Surrogate-model predictions for possibly hypothetical materials (not simulated directly).

At the ML-DFT-HSE06 level, orthorhombic Ba$_{2}$SrCa$_{3}$F$_{12}$ [Fdd2, no. 43] shows an optical dielectric constant of 2.16.
According to ML-DFT-r2SCAN, trigonal Ta$_{3}$Si$_{2}$N (01-12) [P-3m1, no. 164] has a vacuum work function of 4.07 eV.
According to ML-r2SCAN+U, monoclinic MnV$_{4}$SeO$_{12}$ [C2/m, no. 12] (remark: without LO-TO splitting) has a maximum zone-center phonon frequency (no LO-TO splitting) of 981 cm-1.
At the ML-r2SCAN with HSE06 band edges level, Zr5Si3 on β-Ga2O3(100) (remark: this method failed a lab check) shows an electron injection barrier of 0.14 eV.
At the ML-DFT-r2SCAN level, the (11-23) surface of EuTiCr3As5 [R3m] shows a surface energy per unit area of 1.02 J/m².
According to ML-r2SCAN+rVV10 with HSE06 band edges, the AuAl$_{2}$ (111)–monolayer GaTe interface (remark: this method failed a lab check) has an electron injection barrier of 0.56 eV.
According to ML-DFT-r2SCAN, monoclinic Tb$_{2}$P$_{4}$O$_{13}$ [C2/c, no. 15] (remark: without LO-TO splitting) has a maximum zone-center phonon frequency (no LO-TO splitting) of 1293 cm-1.
According to ML-DFT-r2SCAN, orthorhombic SrVO$_{3}$Cl (100) [Pnma, no. 62] has an ionization energy of 7.10 eV.
According to ML-DFT-r2SCAN, orthorhombic Dy$_{6}$Al$_{9}$Si$_{2}$Ag [Imma, no. 74] (remark: 4f levels left out) has an estimated band gap of 0.00 eV.
At the ML-DFT-PBEsol level, the neutral Vac$_\text{Mo}$ defect in tetragonal W$_{5}$MoCr$_{4}$ [P4/mmm, no. 123] (Mo-rich limit) shows a formation energy E$_{f}$ of 3.37 eV.
According to ML-DFT-r2SCAN, monoclinic Sc$_{2}$Ba$_{2}$N$_{5}$ [C2/m, no. 12] has an E$_{f}$ of -1.09 eV atom⁻¹.
At the ML model of the study of adsorption in HSE06+D4 (starting from r2SCAN's structures) level, the (151) surface of NbInSi [Cmcm] shows a ΔE$_{ads}$ of O (HSE06-D4) of -0.98 eV.
According to ML-DFT-r2SCAN, orthorhombic Sr$_{2}$HgF$_{6}$ [Immm, no. 71] (remark: without LO-TO splitting) has a maximum zone-center phonon frequency (no LO-TO splitting) of 357 cm-1.
According to ML-DFT-r2SCAN, the (11-1) surface of YS2 [C2/m] has a surface energy per unit area of 0.49 J/m².
At the ML-r2SCAN+rVV10 level, tetragonal AgCu$_{2}$TaS$_{4}$ [P-42m, no. 111] shows a B$_{0}$ of 37.2 GPa.
According to ML-HSE06 with spin–orbit coupling, In$_{x}$Al$_{1-x}$N (x = 0.125)/In$_{x}$Al$_{1-x}$N (x = 0.1875), pseudomorphic on AlN(0001) (remark: this method failed a lab check) has a conduction band offset ΔE$_{c}$ (positive if lower in In$_{0.125}$Al$_{0.875}$N) of -0.36 eV.